Machine-learning estimates, not calculations

[ML-r2SCAN] CdTe, Cd-site Re with an adjacent Cd vacancy in charge state +1, zinc-blende: hopping barrier for long-range diffusion = 1.78 eV
[ML-estimated r2SCAN] TiN, Re_N–V_N complex, rock-salt: hopping barrier for long-range diffusion = 3.93 eV
[ML-HSE06] Sc2O3, interstitially diffusing Sb, q = +5, bixbyite: energy barrier for diffusion (excluding formation) = 2.41 eV
[surrogate r2SCAN] BeO, 0 state of Mo_int, wurtzite: energy barrier for diffusion (excluding formation) = 1.73 eV
[surrogate r2SCAN] rutile SnO2, -5 state of Lu_Sn bound to a nearest-neighbour Sn vacancy: migration energy = 2.86 eV
[ML-estimated r2SCAN] TaC (Fm-3m), vacancy-mediated Ge diffusion, rock-salt, on Ta's site, paired with a vacancy of Ta: long-range migration barrier = 4.37 eV
[ML-r2SCAN] MgO (Fm-3m), interstitial Pt atom with charge 0, rock-salt: diffusion barrier = 1.05 eV
[estimated r2SCAN] HfSiO4 (I41/amd), Sc migration by the interstitial mechanism, zircon-type, charge +3: hopping barrier for long-range diffusion = 0.8 eV
[surrogate r2SCAN] α-Al2O3, Ta interstitial in charge state +3: migration barrier = 3.49 eV
[surrogate r2SCAN] wurtzite ZnO, H(i) carrying total charge -1: migration energy = 1.04 eV
[ML-estimated r2SCAN] monoclinic ZrO2, Na interstitial, q = +1: diffusion barrier = 2.36 eV
[ML-estimated r2SCAN] AlAs (F-43m), migration of interstitial nickel, zinc-blende, charge +1: rate-limiting migration barrier = 0.33 eV
[ML-r2SCAN] Si, vacancy-assisted Co on Si sites (with V_Si), q = 0, diamond-cubic: energy barrier for diffusion (excluding formation) = 1.19 eV
[surrogate HSE06] HfO2 (P21/c), vacancy-mediated arsenic diffusion, monoclinic, on O's site, paired with a vacancy of O, charge +1: activation energy for migration = 2.9 eV
[ML-r2SCAN] Ru (P63/mmc), P(Ru) diffusing via V(Ru), hcp: migration enthalpy = 1.77 eV
[ML-estimated HSE06] SiC, Bi_C-V_C pair [0], 4H: migration barrier = 5.34 eV
[ML-predicted r2SCAN] anatase TiO2, substitutional Ta on the Ti sublattice diffusing with a Ti vacancy with charge -3: hopping barrier for long-range diffusion = 2.71 eV
[ML-estimated HSE06] diamond, interstitial Pd atoms [+2]: kinetic barrier to long-range diffusion = 3.24 eV
[estimated r2SCAN] zinc-blende GaP, N on interstitial sites in charge state +1: diffusion barrier = 1.33 eV
[ML-r2SCAN] La2O3 (P-3m1), Br in interstitial configuration in charge state +3, hexagonal: energy barrier for diffusion (excluding formation) = 1.57 eV
[ML-HSE06] Si3N4, Ti interstitial in the 0 charge state, β-phase: diffusion barrier = 0.66 eV
[ML-estimated HSE06] tetragonal SrTiO3, interstitial N atom [+5]: diffusion barrier = 1.9 eV
[surrogate r2SCAN] NiSi, Ag_Ni–V_Ni pair, orthorhombic: migration barrier = 2.45 eV
[estimated HSE06] ZnS, F substituting S and migrating via a S vacancy in the +1 charge state, zinc-blende: long-range migration barrier = 2.51 eV
[surrogate r2SCAN] Ga2O3 (C2/m), migration of interstitial tantalum, β-phase, charge +1: migration enthalpy = 1.26 eV
[ML-r2SCAN] fcc Ir, mobile interstitial B: migration barrier = 1.5 eV
[ML-predicted r2SCAN] fcc Ag, F interstitial: rate-limiting migration barrier = 0.3 eV
[ML-HSE06] SnO, interstitial Fe, q = +1, tetragonal: activation energy for migration = 0.51 eV
[surrogate r2SCAN] rock-salt ZrN, substitutional Ag on the N sublattice diffusing with a N vacancy: hopping barrier for long-range diffusion = 3.68 eV
[ML-HSE06] GeO2 (P42/mnm), interstitially diffusing Pt, q = 0, rutile: rate-limiting migration barrier = 0.79 eV
[ML-r2SCAN] CoSi2, As_Co bound to a nearest-neighbour Co vacancy, fluorite-type: migration energy = 2.79 eV
[ML-r2SCAN] YOF, mobile interstitial Hf, q = +1, rhombohedral: migration barrier = 1.78 eV